Surrogate-model predictions

1. Pm-3n Mo3Ge(110) on P42/nmc HfO2(100): ML-r2SCAN+rVV10 (remark: this method failed a lab check: work of separation) work of separation W_sep 2.17 J/m^2
2. Zr₅Ge₃(10-10) (P6₃/mcm) with a CuAu₃(100) (Pm-3m) overlayer: ML-r2SCAN+rVV10 work of separation W_sep 3.79 J/m^2
3. Fm-3m Al(110) on P21/m Bi2In4S9(100): ML-r2SCAN+rVV10 (remark: this method failed a lab check: work of separation) work of separation W_sep 0.68 J/m^2
4. LaSeF(10-10) (P6₃/mmc) with a RuSe₂(100) (Pa-3) overlayer: ML-r2SCAN+rVV10 work of separation W_sep 0.71 J/m^2
5. Fd-3m HfMo2(110) on P4/mmm MnAl(201): ML-r2SCAN+rVV10 work of separation W_sep 4.38 J/m^2
6. Li₃As(10-10) (P6₃/mmc) with a C(111) (Fd-3m) overlayer: ML-r2SCAN+rVV10 work of separation W_sep 1.6 J/m^2
7. La₄O₄Se₃(100) (Amm2) with a Zr₅Si₃(0001) (P6₃/mcm) overlayer: ML-r2SCAN+rVV10 (remark: this method failed a lab check: work of separation) work of separation W_sep 1.6 J/m^2
8. K₃As(0001) (P6₃/mmc) with a BaNiO₃(10-10) (P6₃/mmc) overlayer: ML-r2SCAN+rVV10 work of separation W_sep 1.04 J/m^2
9. Fm-3m Al(100) on R-3m HgIn(10-14): ML-r2SCAN+rVV10 work of separation W_sep 1.35 J/m^2
10. SrGeTeO₆(11-22) (P312) with a Bi₂Te₂S(0001) (R-3m) overlayer: ML-r2SCAN+rVV10 work of separation W_sep 0.29 J/m^2
11. P-3m1 PtSe2(0001) on 6H SiC(0001)A: ML-r2SCAN+rVV10 (remark: this method failed a lab check: work of separation) work of separation W_sep 0.91 J/m^2
12. TaN(100) (Fm-3m) with a TiRu(111) (Pm-3m) overlayer: ML-r2SCAN+rVV10 work of separation W_sep 3.48 J/m^2
13. BaAg₅(0001) (P6/mmm) with a Ti₃O(0001) (P-31c) overlayer: ML-r2SCAN+rVV10 work of separation W_sep 3.13 J/m^2
14. SrAgP(10-10) (P6₃/mmc) with a CaCl₂(110) (Pnnm) overlayer: ML-r2SCAN+rVV10 work of separation W_sep 0.5 J/m^2
15. R-3m MoB2(10-14) on Fd-3m LaRu2(100): ML-r2SCAN+rVV10 work of separation W_sep 3.62 J/m^2
16. Sr(111) on Al-ended AlB2(0001) (aluminium diboride structure): ML-r2SCAN+rVV10 (remark: this method has passed no lab check, and failed one on pairs that react) work of separation W_sep 1.42 J/m^2
17. TaS₂(0001) (P6₃/mmc) with a NdMg₂(110) (Fd-3m) overlayer: ML-r2SCAN+rVV10 work of separation W_sep 2.25 J/m^2
18. W(111) (Im-3m) with a Co₂FeGa(111) (Fm-3m) overlayer: ML-r2SCAN+rVV10 work of separation W_sep 5.87 J/m^2
19. Ta(110)/Ca-ended CaZrO₃(010) interface: ML-r2SCAN+rVV10 (remark: this method failed a lab check: a work of adhesion's change between two substrates) work of separation W_sep 1.68 J/m^2
20. Ni₂Si(101) (Pnma) with a ZrSi₂(021) (Cmcm) overlayer: ML-r2SCAN+rVV10 work of separation W_sep 3.43 J/m^2
21. Pm-3m YbHg(110) on Fm-3m SrPo(100): ML-r2SCAN+rVV10 (remark: this method failed a lab check: work of separation) work of separation W_sep 0.9 J/m^2
22. Au(001)/GaPO₄(01−12) interface: ML-r2SCAN+rVV10 (remark: this method failed a lab check: a work of adhesion's change between two substrates) work of separation W_sep 0.63 J/m^2
23. Pm-3m TiIr3(110) on P63/mmc V2AlC(0001): ML-r2SCAN+rVV10 work of separation W_sep 5.8 J/m^2
24. P4/mmm BaNb4O6(100) on P4/mmm TiAlN2(110) [rock salt (100)]: ML-r2SCAN+rVV10 work of separation W_sep 4.04 J/m^2
25. P63/mmc Ti3Al(10-10) on Pnma TlF3(010): ML-r2SCAN+rVV10 (remark: this method failed a lab check: work of separation) work of separation W_sep 7.58 J/m^2
26. RuAs₂(101) (Pnnm) with a SrTiO₃(100) (Pm-3m) overlayer: ML-r2SCAN+rVV10 work of separation W_sep 1.07 J/m^2
27. I-42d AgGaSe2(103) on I-42d MgSiAs2(100): ML-r2SCAN+rVV10 work of separation W_sep 1.03 J/m^2
28. RhSi(100) (P2₁3) with a PaAs(100) (Fm-3m) overlayer: ML-r2SCAN+rVV10 work of separation W_sep 2.35 J/m^2
29. I4/m Nb4N5(001) on I4/mmm Na2HgO2(001): ML-r2SCAN+rVV10 (remark: this method failed a lab check: work of separation) work of separation W_sep 1.04 J/m^2
30. YbPd(111) (Pm-3m) with a Li(110) (Im-3m) overlayer: ML-r2SCAN+rVV10 work of separation W_sep 2.01 J/m^2
31. Ti₂N(210) (P4₂/mnm) with an Ir(111) (Fm-3m) overlayer: ML-r2SCAN+rVV10 work of separation W_sep 5.25 J/m^2
32. Ru(0001)/YB₆(111) interface: ML-r2SCAN+rVV10 (remark: this method has passed no lab check, and failed one on pairs that react) work of separation W_sep 3.47 J/m^2